Estimated by a model fitted to DFT

bixbyite In2O3, Mg on In's site next to interstitial Mn / ML-predicted HSE06 / binding energy (positive if they attract) (Mg_In(-1) + Mn_i(+2) → Mg_In–Mn_i(+1)): 1.42 eV
SiC (P63mc), Hf_C with a neighbouring V_C carrying total charge 0, 4H / ML-estimated r2SCAN / activation energy for migration: 5.04 eV
ceria (CeO2) (Fm-3m), nearest-neighbour pair of one Sc atom in place of a host Ce atom and the Ce vacancy / estimated HSE06 / binding energy of the pair in charge state 0: 0.76 eV
zinc-blende GaAs, extra, interstitial Fe atom beside Te at an As site / estimated HSE06 (remark: shallow levels aren't counted) / +2/+1 thermodynamic level (from VBM): 0.36 eV
monoclinic HfO2, nearest-neighbor pair of Y replacing a Hf atom and a Si atom occupying an O site / ML-estimated HSE06 (remark: shallow levels aren't counted) / transition level above valence band (-1/-2): 3.66 eV
sinoite (Si2N2O), tin replacing a silicon atom beside substitutional fluorine on the oxygen sublattice / ML-HSE06 / binding energy (positive if they attract) (between neutral defects): 1.54 eV
InP (F-43m), W migration by the interstitial mechanism, zinc-blende, charge +4 / ML-predicted HSE06 / kinetic barrier to long-range diffusion: 2.08 eV
wurtzite GaN, As_Ga-Ge_Ga pair / estimated HSE06 (remark: shallow levels aren't counted) / ε(+3/+1) referenced to the valence band edge: 1.97 eV
monoclinic ZrO2, Cd_Zr-Te_O pair / ML-estimated HSE06 (remark: shallow levels aren't counted) / +6/+4 charge-state transition energy above the VBM: 0.18 eV
Hf0.5Zr0.5O2 in hafnia's polar orthorhombic form, with Hf and Zr in alternate (001) planes, W occupying one Zr site paired with one Sc atom in place of a host Hf atom at nearest-neighbour distance / surrogate HSE06 (remark: shallow levels aren't counted) / +2/+1 thermodynamic level below the CBM: 5.18 eV
sapphire (Al2O3), Li_i interstitial beside an Y atom occupying an Al site / estimated HSE06 (remark: shallow levels aren't counted) / location of ε(+1/-1) above the valence band edge: 7.27 eV
zinc-blende GaP (F-43m), substitutional O on the P site and the La_Ga substitutional defect on neighbouring sites / surrogate HSE06 / charge-conserving binding energy for La_Ga(0) + O_P(0) → La_Ga–O_P(0): 1.15 eV
rock-salt MgO, interstitial N atom as a nearest neighbour of the Te_O substitutional defect / surrogate HSE06 (remark: shallow levels aren't counted) / (+4/+3) level measured from the valence band maximum: 0.25 eV
low quartz (SiO2), Fe atom occupying a Si site beside C in place of one O atom / ML-HSE06 (remark: shallow levels aren't counted) / transition level above valence band (+1/0): 3.63 eV
diamond cubic Si, Pd_Si-S_Si pair / ML-predicted HSE06 / binding energy with the Fermi level at the valence band's top: 0.83 eV
Ga2O3 (C2/m), +4 state of interstitially diffusing Ta, β-phase / surrogate HSE06 / kinetic barrier to long-range diffusion: 1.47 eV
diamond-cubic Ge (Fd-3m), Al_Ge-Zn_Ge pair / ML-HSE06 / energy gain upon Al_Ge(-1) + Zn_Ge(-2) → Al_Ge–Zn_Ge(-3): -0.93 eV
Cu2O (Pn-3m), Ge on the Cu sublattice with an extra Co atom between lattice sites as its nearest neighbour / ML-HSE06 / pair binding energy at total charge +1: 0.45 eV
rutile GeO2, Y in place of one Ge atom beside Mg on the Ge site / surrogate HSE06 (remark: shallow levels aren't counted) / -2/-3 ionization level above the VBM: 2.03 eV
tetragonal SrTiO3, Cr_i-O_i pair / surrogate HSE06 (remark: shallow levels aren't counted) / CBM-referenced depth of ε(0/-1): 1.17 eV
cubic diamond (C), Cl_C-Sc_C pair / surrogate HSE06 / neutral complex dissociation energy: 5.02 eV
wurtzite AlN, As on N's site next to Si on Al's site / ML-predicted HSE06 / binding energy evaluated at the conduction band's bottom: 1.28 eV
AlAs (F-43m), Re migration by the interstitial mechanism, zinc-blende, charge +1 / ML-estimated HSE06 / migration enthalpy: 1.59 eV
zinc-blende SiGe (F-43m), Bi on the Si site next to an O interstitial, an ordered alloy / ML-estimated HSE06 / pair binding energy (Bi_Si(+1) + O_i(0) → Bi_Si–O_i(+1)): 0.05 eV
wurtzite BeO, Cl_O-F_O complex / ML-estimated HSE06 / binding energy when E_F lies at the valence band's top: -0.51 eV
rutile SnO2, nearest-neighbor pair of a Sb_Sn substitution and Cu at a Sn site / surrogate HSE06 (remark: shallow levels aren't counted) / distance of the -1/-2 level below the conduction band: 0.96 eV
beta-Si3N4, Ga at a site normally held by N and Ti at a site normally held by Si on neighbouring sites / surrogate HSE06 / stabilization energy of the pair in Ga_N(-2) + Ti_Si(-1) → Ga_N–Ti_Si(-3): -0.53 eV
InGaAs2 (P-4m2), migration of interstitial Sn, ordered zinc-blende, charge +1 / ML-predicted r2SCAN / energy barrier for diffusion (excluding formation): 0.74 eV
zinc-blende GaSb, Sc_Ga with a neighbouring V_Ga carrying total charge -1 / estimated HSE06 / long-range migration barrier: 1.76 eV
TiO2, Ta interstitial, q = +3, rutile / surrogate r2SCAN / rate-limiting migration barrier: 1.76 eV
CdTe (F-43m), vacancy-mediated Si_Cd (V_Cd partner) carrying total charge 0, zinc-blende / surrogate r2SCAN / diffusion barrier: 1.98 eV